Calculated results with some random noise added

- β-Ga2O3, Li replacing a Ga atom beside In at a Ga site: approximate HSE06 binding energy of the complex formed via In_Ga(0) + Li_Ga(-2) → In_Ga–Li_Ga(-2) -0.2 eV
- monoclinic ZrO2, Sc on the Zr site paired with a V_O vacancy: approximate HSE06 binding energy (positive if they attract) (Sc_Zr(-1) + v_O(0) → Sc_Zr–v_O(-1)) 0.19 eV
- 4H-SiC, P at a site normally held by C next to a single O atom replacing C: approximate HSE06 equilibrium binding energy at mid-gap -0.4 eV
- corundum (Al2O3), nearest-neighbour pair of N at a site normally held by O and Zr on the Al sublattice: approximate HSE06 (remark: N_O–Zr_Al(+4) may not be converged; the host may rearrange around N_O–Zr_Al(+4)) binding energy of the pair in charge state +4 -0.39 eV
- HfZrO4 (space group Pc), complex of Al replacing a Hf atom and a Si atom occupying a Hf site, an ordered alloy: approximate HSE06 binding energy (positive if they attract) (Al_Hf(-1) + Si_Hf(0) → Al_Hf–Si_Hf(-1)) 1.33 eV
- cubic GaP, one Cd atom in place of a host Ga atom immediately neighbouring O occupying one P site: approximate HSE06 binding energy (positive if they attract) (between neutral defects) 3.07 eV
- wurtzite AlN (space group P63mc), interstitial N next to interstitial N: approximate HSE06 energy released by the reaction N_i(-1) + N_i(-1) → N_i–N_i(-2) 0.05 eV
- monoclinic HfO2, Sr at a site normally held by Hf directly beside Sr occupying one Hf site: approximate HSE06 (remark: the host may rearrange around Sr_Hf–Sr_Hf(-2); the host may rearrange around Sr_Hf(0)) energy lowering upon pairing, Sr_Hf(-2) + Sr_Hf(0) → Sr_Hf–Sr_Hf(-2) 0.97 eV